Predictions of a model fitted to DFT

[ML-r²SCAN+rVV10 with HSE06 band edges] Zn5O4S [Imm2], O on Zn's site (remark: further charges may be stable): acceptor ionization energy (−/0) = 1.7 eV
[ML-rev-vdW-DF2] Zr₃Ba₄TeO₁₂ [Im-3m]: ΔHf = -3.0 eV per atom
[ML-DD-RSH-CAM] Cs2PdF6 [Fm-3m], F vacancy (remark: further charges may be stable): acceptor ionization energy (−/0) = 7.5 eV
[ML-r²SCAN+rVV10] Al-ended 312 MAX-type titanium aluminum carbide 312 (0001) covered by copper(111) (remark: this method failed a lab check): work of interfacial separation per unit area = 3.3 J/m2
[ML-r²SCAN+rVV10] rhodium(100) contact to single-layer gallium telluride: rigid work of separation = 1.6 J/m2
[ML-r²SCAN] Ba₇RuCo₆O₁₈ [R-3], at T = 300 K: phonon thermal conductivity of the isotopically pure crystal = 1.8 W/m-K
[an ML model of a dielectric-dependent hybrid + SOC] Sr0.5Ca0.5SnO3/Sr0.5Pb0.5TiO3 on SrZr0.25Sn0.75O3(001) (remark: this method failed a lab check): ΔEc (Sr₀.₅Pb₀.₅TiO₃ relative to Sr₀.₅Ca₀.₅SnO₃) = -0.2 eV
[ML-r²SCAN] MnPtHfAg [P2], (110) surface plane: surface energy = 1.6 J/m2
[ML-HSE06 + SOC] ZnS0.3125Se0.5Te0.1875/AlAs on Al0.3125Ga0.6875As(110) (remark: this method failed a lab check): ΔEv (ZnS₀.₃₁₂₅Se₀.₅Te₀.₁₈₇₅ relative to AlAs) = -0.3 eV
[ML-r²SCAN] diamond(111) contacted by NbMnGe: interfacial energy = 3.7 J/m2
[ML-r²SCAN] Pt₂Ru₃Re₃ [Pbcn]: estimated energy gap = 0.0 eV
[ML-r²SCAN] diamond(111) contacted by Zr₂Cu: interfacial energy = 2.2 J/m2
[ML-r²SCAN with hybrid band edges] amorphous Sr₀.₇Si₀.₃O₁.₁₁N₀.₁₂ deposited on gallium nitride (remark: a learned potential made the glass; this method failed a lab check): ΔEc (Sr₀.₇Si₀.₃O₁.₁₁N₀.₁₂ relative to GaN) = 1.7 eV
[ML-r²SCAN with HSE06 band edges] ordered MnSe₀.₇₅Te₀.₂₅ [R3m], Li replacing Mn, at the allowed chemical potentials that minimize its formation energy (remark: further charges may be stable): defect formation energy at mid-gap = 0.0 eV
[ML-r²SCAN with HSE06 band edges] beryllium telluride (110) contacted by TiCr₂ (remark: this method failed a lab check): Schottky barrier to the conduction band = 1.3 eV
[ML-r²SCAN] Ta4CoP [I422]: ωp = 2.4 eV
[ML-r²SCAN] Ba3ScIr2O9 [P-3m1]: estimated energy gap = 0.0 eV
[ML-r²SCAN+rVV10 with HSE06 band edges] vanadium ditelluride contact to single-layer MoSSe (Se side down) (remark: this method failed a lab check): Schottky barrier to the conduction band = 1.2 eV
[ML-r²SCAN+rVV10] film of α2-Ti₃Al(0001) on rhombohedral antimony telluride (0001) (remark: this method failed a lab check): interface separation energy = 1.8 J/m2
[ML-r²SCAN] Zn₃Cu₁₆Zr₅ [P6₃mc]: bulk modulus B = 144 GPa
[ML-r²SCAN+rVV10 with HSE06 band edges] tantalum carbide (100) contact to single-layer indium monoselenide (remark: this method failed a lab check): Schottky barrier to the conduction band = 0.0 eV
[ML-r²SCAN] GaCuTm [Pnma]: bulk modulus B = 96 GPa
[ML-r²SCAN] lithium antimonate (LiSbO₃) [Pnna]: low-frequency dielectric constant = 12
[ML-r²SCAN0] NiMg₆CaO₈ [Cm]: low-frequency dielectric constant = 12
[ML-r²SCAN+U] MnMgS₆O₁₈ [Cc]: bulk modulus B = 26 GPa
[ML-r²SCAN+rVV10] amorphous Si69W21Al10 oxide (remark: a learned potential made the glass): formation energy relative to the pure elements = -2.7 eV per atom
[ML-GW (G0W0@r²SCAN)] Ca2C [Pnma]: estimated energy gap = 1.3 eV
[ML-r²SCAN+rVV10] amorphous Sb11Ge9Se60Te20 (remark: a learned potential made the glass): E = 16 GPa
[ML-r²SCAN] tantalum pentoxide (Ta₂O₅) [C2/c]: mh = 3.2 m0
[ML-r²SCANh] Sr5Ca10Al3As2N11 [C2]: ΔHf = -1.1 eV per atom
[ML-HSE06] Ta₂Ba₄Fr₃Cs₃O₁₂ [C2/m]: estimated energy gap = 3.5 eV
[ML-r²SCAN] amorphous Ni49Co31Nb20 (remark: a learned potential made the glass; the modulus is about 15% above a fully relaxed glass's): E = 145 GPa